Note: every value here is a machine-learned estimate of the named method's result; none was calculated or measured. Some random noise has been added.

The ML-r2SCAN prediction for the relaxed work of separation of the interface between Ti(0001) and rutile-type SnO2(110) containing 7.0 atoms of Si per square nanometre (remark: not checked against measurements) is 3.30 J/m².
Next is the NiAl(110)/NiSi2(110) (fluorite structure) interface after the addition of 6.8 atoms/nm² of B (remark: not checked against measurements), where ML-r2SCAN puts the interfacial work of separation (both surfaces relaxed, impurity retained by the one that binds it more strongly) at 2.3 J/m².
The relaxed separation energy per unit area obtained with ML-r2SCAN for Na(110) on ruthenium diboride-type OsB2(110) with O at 0.56 monolayer coverage between them (remark: not checked against measurements) is 1.7 J/m2.
If ML-r2SCAN+rVV10 is used for NiAl(110) on Ta-ended CuAl2-type Ta2B(001) with 3.0 atoms/nm² of Cl trapped beneath the film (remark: this method has passed no lab check, and failed one on pairs that react), the resulting relaxed work of adhesion is 1.3 J/m².
Within the ML-r2SCAN+rVV10 approximation, the work of separation after relaxation for the Pt(111)/Ga2O3(100) (β-gallia structure) boundary decorated with 2.8 atoms of O per square nanometre (remark: this method failed a lab check: a work of adhesion's change between two substrates) takes the value 0.54 J/m2.
With ML-r2SCAN+rVV10, the relaxed work of separation (cost per unit area of detaching the film, with the impurity on the more favourable face) for Ni(111) on Si3N4(0001) (α-silicon nitride structure) with F at an areal density of 13.5 nm^-2 between them (remark: this method failed its lab check) is 1.58 J/m2.
The ML-r2SCAN prediction for the interfacial work of separation (both surfaces relaxed, impurity retained by the one that binds it more strongly) of TiSi2(111) (C54 structure) covered first with B at an areal density of 5.2 nm^-2 and then with Ce(111) (remark: not checked against measurements) is 2.4 J/m².
[ML-r2SCAN] The relaxed separation energy per unit area for a film of Ta(110) on scheelite-type LiYF4(101) with Cl at a dose of 1.3e15 cm^-2 at the interface (remark: not checked against measurements) is 0.3 J/m2.
